Estimates from a network trained on simulations for real and hypothetical materials

[ML-r2SCAN meta-GGA] tetragonal YNi5Pt2O (yttrium nickel platinum oxide) (P-4m2, No. 115): free-carrier plasma frequency = 2.93 eV
[ML-r2SCAN meta-GGA] monoclinic Dy6IrSe5 (dysprosium iridium selenide) (C2/m, No. 12): plasma energy ħω_p (r2SCAN) = 1.89 eV
[ML-r2SCAN meta-GGA] orthorhombic Y-Ni-Ga compound Y11Ni4Ga9 (Cmmm, No. 65): free-carrier plasma frequency = 2.75 eV
[ML-r2SCAN meta-GGA] orthorhombic Al1 Ga4 Mn3 Ru6 Zn2 (Amm2, No. 38): free-carrier plasma frequency = 2.97 eV
[ML-r2SCAN meta-GGA] tetragonal Mg-Ag-Au compound MgAg6Au (P4/mmm, No. 123): free-carrier plasma frequency = 7.71 eV
[ML-r2SCAN meta-GGA] La3SnN (Pm-3m): free-carrier plasma frequency = 4.08 eV
[ML-r2SCAN meta-GGA] tetragonal Co-Ir-Pt compound CoIrPt6 (P4/mmm, No. 123): free-carrier plasma frequency = 5.18 eV
[ML-r2SCAN meta-GGA] In3PtAu2 (P4/mmm): free-carrier plasma frequency = 7.63 eV
[ML-r2SCAN meta-GGA] monoclinic In1 Sc2 Se1 Te3 Y1 (P2_1/m, No. 11): free-carrier plasma frequency = 1.64 eV
[ML-r2SCAN meta-GGA] tetragonal Lu-Pd-Ni compound Lu2PdNi (P4/mmm, No. 123): free-carrier plasma frequency = 6.15 eV
[ML-r2SCAN meta-GGA] monoclinic Ba-Sr-Au compound Ba4SrAu4 (C2/m, No. 12): free-carrier plasma frequency = 2.49 eV
[ML-r2SCAN meta-GGA] Ti2IrTl (I4/mmm): free-carrier plasma frequency = 3.35 eV
[ML-r2SCAN meta-GGA] Y2Pd3AgGe4 (P-4m2): free-carrier plasma frequency = 5.14 eV
[ML-r2SCAN, from the Fermi surface] orthorhombic Ge1 S1 Sc2 (Cmcm, No. 63): mean plasma energy ħω_p = 3.18 eV
[ML-r2SCAN meta-GGA] monoclinic Y2Zr3C4 (yttrium zirconium carbide) (C2/m, No. 12): free-carrier plasma frequency = 2.62 eV
[ML-r2SCAN meta-GGA] Y4Zr15Ni8Au5 (P4/m): free-carrier plasma frequency = 1.89 eV